Formula & Symmetry & Method & Imaginary part of the interband dielectric function at 5 eV \\
\hline
Ba2Ga3As & Fmmm & ML-DFT-r2SCAN & 7.02 \\
Mg₂CuTb & P4/nmm, tetragonal & ML-DFT-r2SCAN & 4.89 \\
Sn₃NiPd₂Hf₃ & P6̄2m, hexagonal & ML-DFT-r2SCAN & 10.8 \\
Be₁₃Ba & Fm3̄c, cubic & ML-DFT-r2SCAN & 8.6 \\
Os₃Nb₄BeHf₃ & P4/mmm, tetragonal & ML-DFT-r2SCAN & 14.5 \\
GaAg₂MgBa & Imm2, orthorhombic & ML-DFT-r2SCAN & 3.79 \\
Cu₂Hf₆ON & I4/mmm, tetragonal & ML-DFT-r2SCAN & 7.17 \\
Zr2ZnGa9 & P4/mmm & ML-DFT-r2SCAN & 7.42 \\
La2Sc2Mn2Si2SnGe & C2 & ML-DFT-r2SCAN & 8.8 \\
Sc4MgIn3 & I4/mmm & ML-DFT-r2SCAN & 9.2 \\
AgBaS₅ & C2/c, monoclinic & ML-r²SCAN+rVV10 & 5.88 \\
Cu8ZnAl2 & C2/m & ML-DFT-r2SCAN & 6.36 \\
Mg₃Sc₂Sb & Cmmm, orthorhombic & ML-DFT-r2SCAN & 7.79 \\
Ga₂Rh₄MgSc & P4/mmm, tetragonal & ML-DFT-r2SCAN & 9.7 \\
AuIr₂Sr & P4/mmm, tetragonal & ML-DFT-r2SCAN & 5.98 \\
YZr2Ga2Ir4 & P-62m & ML-DFT-r2SCAN & 11.0 \\
AlBe₆Sc & Pm3̄, cubic & ML-DFT-r2SCAN & 10.0 \\
Au₆MgSr₂Ge & C2/m, monoclinic & ML-DFT-r2SCAN & 4.52 \\
Rh₂Ga₃Pd & P4mm, tetragonal & ML-DFT-r2SCAN & 7.20 \\
SnCuCa & F4̄3m, cubic & ML-DFT-r2SCAN & 6.26 \\
Ba3Ni & P4/mmm & ML-DFT-r2SCAN & 1.71 \\
Al₂Pt₆B & R3m, rhombohedral & ML-DFT-r2SCAN & 7.89 \\
GaInLaCa & Amm2, orthorhombic & ML-DFT-r2SCAN & 7.20 \\
Sr3Pt4Sn4 & Immm & ML-DFT-r2SCAN & 5.83 \\